According to ML-r²SCAN shifted to the HSE06 gap, Sm4GaSbO9 [Aea2] has an onset of direct absorption at 1 per μm of 4.59 eV.
At the ML-r²SCAN+rVV10 shifted to the HSE06 gap level, U(NH3)F4 [P-1] shows an onset of direct absorption at 1 per μm of 3.97 eV.
According to ML-r²SCAN shifted to the HSE06 gap, Bi7AlTi16O44 [P1] has an onset of direct absorption at 1 per μm of 4.04 eV.
According to ML-r²SCAN shifted to the HSE06 gap, Na3Sr2Cl7 [I4/mmm] has an onset of direct absorption at 1 per μm of 6.44 eV.
At the ML-r²SCAN+rVV10 shifted to the HSE06 gap level, Ba4SnSe2I4Br [P1] shows an onset of direct absorption at 1 per μm of 1.73 eV.
According to ML-r²SCAN+rVV10 shifted to the HSE06 gap, C10H12O14Y2 [P-1] has an onset of direct absorption at 1 per μm of 5.59 eV.
According to ML-r²SCAN+U shifted to the HSE06 gap, Sr2Ni(SeO3)3 [P-1] has an onset of direct absorption at 1 per μm of 4.98 eV.
According to ML-r²SCAN+rVV10 shifted to the HSE06 gap, AgAlTeSe [Cc] has an onset of direct absorption at 1 per μm of 2.32 eV.
According to ML-r²SCAN shifted to the HSE06 gap, LiInAs2O7 [C2] has an onset of direct absorption at 1 per μm of 5.12 eV.
According to ML-r²SCAN shifted to the HSE06 gap, scheelite-type NaBiMo2O8 [I-4] has an onset of direct absorption at 1 per μm of 4.14 eV.
At the ML-r²SCAN+rVV10 shifted to the HSE06 gap level, CsNaTiSe3 [Cmcm] shows an onset of direct absorption at 1 per μm of 2.01 eV.
According to ML-r²SCAN+rVV10 shifted to the HSE06 gap, MnCdGe3Pb3Br12Cl4 [C2/m] has an onset of direct absorption at 1 per μm of 3.33 eV.
At the ML-r²SCAN+rVV10 shifted to the HSE06 gap level, RhPoCl [P3m1] shows an onset of direct absorption at 1 per μm of 1.85 eV.
At the ML-r²SCAN shifted to the HSE06 gap level, K2SrP2O6 [R-3m] shows an onset of direct absorption at 1 per μm of 6.96 eV.
According to ML-r²SCAN shifted to the HSE06 gap, KScO2 [I-42d] has an onset of direct absorption at 1 per μm of 5.91 eV.
According to ML-r²SCAN shifted to the HSE06 gap, SrLaMgNbO6 [I-4] has an onset of direct absorption at 1 per μm of 5.18 eV.
At the ML-r²SCAN shifted to the HSE06 gap level, GaAlGeSiAs2 [P3m1] shows an onset of direct absorption at 1 per μm of 1.75 eV.
At the ML-r²SCAN+rVV10 shifted to the HSE06 gap level, Na2Al2SeS3 [C2] shows an onset of direct absorption at 1 per μm of 4.62 eV.
At the ML-r²SCAN+rVV10 shifted to the HSE06 gap level, Sr2GeSe3 [P-1] shows an onset of direct absorption at 1 per μm of 2.42 eV.
At the ML-r²SCAN+rVV10 shifted to the HSE06 gap level, BaY2S4 [I-42d] shows an onset of direct absorption at 1 per μm of 3.26 eV.
According to ML-r²SCAN+rVV10 shifted to the HSE06 gap, rhenium(VI) oxytetrafluoride (ReOF4) [P2_12_12_1] has an onset of direct absorption at 1 per μm of 2.77 eV.
At the ML-r²SCAN+U shifted to the HSE06 gap level, NiIn2CrBr6 [I4/mmm] shows an onset of direct absorption at 1 per μm of 2.14 eV.
According to ML-r²SCAN+rVV10 shifted to the HSE06 gap, BaZrSeS2 [P4/mmm] has an onset of direct absorption at 1 per μm of 1.29 eV.
At the ML-r²SCAN shifted to the HSE06 gap+SOC level, K4CdU3N8 [R-3m] shows an onset of direct absorption at 1 per μm of 2.33 eV.
At the ML-r²SCAN+rVV10 shifted to the HSE06 gap level, Ba6Be2ZnCd3Se12 [P-1] shows an onset of direct absorption at 1 per μm of 2.91 eV.
According to ML-r²SCAN+rVV10 shifted to the HSE06 gap, BaSr3Ga8Te4Se12 [C2/c] has an onset of direct absorption at 1 per μm of 2.65 eV.
According to ML-r²SCAN shifted to the HSE06 gap, Na2Li6CeO6 [Pmn21] has an onset of direct absorption at 1 per μm of 4.54 eV.
According to ML-r²SCAN shifted to the HSE06 gap, CsK3Li2Al6H24 [P-1] has an onset of direct absorption at 1 per μm of 5.89 eV.
At the ML-r²SCAN shifted to the HSE06 gap level, Tl2CuHfO4 [P2_1/c] shows an onset of direct absorption at 1 per μm of 2.50 eV.
According to ML-r²SCAN+rVV10 shifted to the HSE06 gap, C8H16HgSe6S2 [C2/c] has an onset of direct absorption at 1 per μm of 2.95 eV.
At the ML-r²SCAN shifted to the HSE06 gap+SOC level, CsMg2Sc3VO8 [P2_1/m] shows an onset of direct absorption at 1 per μm of 2.78 eV.
At the ML-r²SCAN+U+rVV10 shifted to the HSE06 gap level, WSF4 [P-1] shows an onset of direct absorption at 1 per μm of 3.60 eV.